Calculated results with some random noise added

Within approximate HSE06, germanium replacing an aluminum atom paired with lithium substituting for aluminum in wurtzite AlN (P63mc) is found to have an energy of the 0/-1 transition above the valence band top of 1.27 eV. The nearest-neighbour pair of Mo on the In sublattice and C on the O sublattice in bixbyite In2O3 was studied in approximate HSE06 (remark: the host may rearrange around C_O–Mo_In(+8); C_O–Mo_In(+8) may not be converged; C_O–Mo_In(+6) has rearranged away from the named sites; C_O–Mo_In(+6) may not be converged; the host may rearrange around C_O–Mo_In(+6); a level of C_O–Mo_In may be missing), where its thermodynamic charge transition level (+8/+6) from the valence band equals 0.79 eV. The Ca_Hf-N_O complex in monoclinic HfO2 was studied in approximate HSE06, where its +1/0 thermodynamic level (from VBM) equals 1.54 eV. Within approximate HSE06, substitutional Ti on the Mo site next to a single N atom replacing S in bulk 2H-MoS2 (remark: N_S–Ti_Mo(-3) may not be converged; at or just beyond a band edge in HSE06) is found to have a ε(-2/-3) − E_V of 1.51 eV. Sulfur substituting for carbon beside arsenic in place of one silicon atom in 4H-SiC was studied in approximate HSE06, where its position of the +2/+1 level above the VBM equals 1.84 eV. The W_In-F_i complex in InGaZnO4 (P2/m) (an ordered alloy) was studied in approximate HSE06, where its +2/+1 ionization level above the VBM equals 2.25 eV. A nearest-neighbor pair of hafnium on the aluminum site and substitutional hafnium on the aluminum sublattice in α-Al2O3 was studied in approximate HSE06 (remark: some electrons of Hf_Al–Hf_Al(-3) may be the host's own), where its -2/-3 ionization level above the VBM equals 8.41 eV. Within approximate HSE06, a single N atom replacing O in the first coordination shell of Si at a site normally held by La in hexagonal La2O3 (remark: N_O–Si_La(+5) may not be converged) is found to have a transition level above valence band (+5/+3) of 1.99 eV. Mg on Al's site next to Si on Al's site in rhombohedral LaAlO3 was studied in approximate HSE06, where its transition level above valence band (+2/+1) equals 0.18 eV. Within approximate HSE06, the Mg_Cu-H_i pair in cuprite Cu2O (remark: the host may rearrange around Mg_Cu–H_i(+1); the host may rearrange around Mg_Cu–H_i(0)) is found to have an energy of the +1/0 transition above the valence band top of 0.17 eV. The V_Ge-H_i pair in tetragonal GeO2 was studied in approximate HSE06 (remark: the host may rearrange around v_Ge–H_i(+1); the host may rearrange around v_Ge–H_i(0); v_Ge–H_i can rearrange into a lower defect), where its ε(+1/0) above the valence band maximum equals 1.05 eV. Within approximate HSE06, a nearest-neighbor pair of substitutional aluminum on the yttrium sublattice and aluminum at an yttrium site in bixbyite Y2O3 is found to have an energy of the +1/0 transition above the valence band top of 1.14 eV. Within approximate HSE06, a complex of hafnium at a gallium site and substitutional lithium on the gallium sublattice in β-Ga2O3 is found to have a E(+1/0) − E_VBM of 0.76 eV. Gallium at a phosphorus site in zinc-blende InP (F-43m) was studied in approximate HSE06 (remark: Ga_P(+1) can rearrange into a lower defect), where its ε(+1/0) above the valence band maximum equals 0.69 eV. Interstitial H beside a missing N atom in Si2N2O (Cmc21) was studied in approximate HSE06 (remark: v_N–H_i(+4) may not be converged; v_N–H_i can rearrange into a lower defect; at or just beyond a band edge in HSE06), where its transition level for +4/+2 relative to the VBM equals -0.81 eV. Within approximate HSE06, the P_Si-H_i complex in HfSiO4 (I41/amd) (remark: some electrons of P_Si–H_i(-4) may be the host's own) is found to have a location of ε(-2/-4) above the valence band edge of 6.83 eV.